Estimates for ideal, clean interfaces

- LaRhO3(001) on SrCN2(01-12): surrogate r²SCAN+rVV10 work of separation (WoS) 1.53 J m⁻²
- IrGe4(10-11) on LaZn(110): surrogate r²SCAN+rVV10 work of separation (WoS) 2.32 J m⁻²
- Zr3AlN(021) on ZnCl2(010): surrogate r²SCAN+rVV10 (remark: this method failed a lab check: work of separation) work of separation (WoS) 1.97 J m⁻²
- VNi3(112) on MgNb2O6(100): surrogate r²SCAN+rVV10 (remark: this method failed a lab check: work of separation) work of separation (WoS) 1.21 J m⁻²
- Ba2Nb5O9(001) on YPt3(111): surrogate r²SCAN+rVV10 work of separation (WoS) 1.82 J m⁻²
- P21/m TaSe3(10-2) on Im-3m Cr(111): surrogate r²SCAN+rVV10 work of separation (WoS) 2.16 J m⁻²
- Hf2Si(101) on Ni2B(101): surrogate r²SCAN+rVV10 work of separation (WoS) 4.58 J m⁻²
- TaAs2(20-1) on Ag(111): surrogate r²SCAN+rVV10 work of separation (WoS) 1.81 J m⁻²
- In(001) on hexagonal CdS(10-10): surrogate r²SCAN+rVV10 (remark: this method failed a lab check: work of separation) work of separation (WoS) 0.61 J m⁻²
- FeCo(110) on CuGaSe2(101): surrogate r²SCAN+rVV10 (remark: this method failed a lab check: work of separation) work of separation (WoS) 1.92 J m⁻²
- NbGa3(001) on SmRh(100): surrogate r²SCAN+rVV10 work of separation (WoS) 3.81 J m⁻²
- CaGa4O7(20-1) on BaAl2O4(0001): surrogate r²SCAN+rVV10 work of separation (WoS) 2.02 J m⁻²
- CaCN2(01-12) on K2Pt(110): surrogate r²SCAN+rVV10 work of separation (WoS) 0.65 J m⁻²
- P63/mmc Be(10-11) on I-4 BPO4(100): surrogate r²SCAN+rVV10 (remark: this method failed a lab check: work of separation) work of separation (WoS) 0.45 J m⁻²
- NiSi2(110) on Pt(111): surrogate r²SCAN+rVV10 work of separation (WoS) 4.06 J m⁻²
- MoSi2(101) (molybdenum disilicide structure)–Be(0001) interface: surrogate r²SCAN+rVV10 (remark: this method has passed no lab check, and failed one on pairs that react) interfacial cleavage energy 2.91 J m⁻²